Estimates, from a fitted model

Table. ML-estimated bulk modulus K [GPa].
Li1.92Ag0.08Se 35.5
Zn(CS)2 25.9
Co4Si5 187
OsLa 99
Ni4Sb5.28Sn6.72 86
Mn2.38Ni0.2B0.25O4 166
CuRuO4 129